Estimates for ideal, clean interfaces

According to surrogate r²SCAN+rVV10, a film of MoSi₂(001) on TiAl(001) has an interfacial work of separation of 4.8 J/m². According to surrogate r²SCAN+rVV10, a film of MnAs(10-10) on LaS(100) has an interfacial work of separation of 1.2 J/m². According to surrogate r²SCAN+rVV10, a film of Bi(0001) on PtSi(101) has an interfacial work of separation of 1.1 J/m². According to surrogate r²SCAN+rVV10, a film of CoPt(100) on YPt₂(100) has an interfacial work of separation of 3.8 J/m².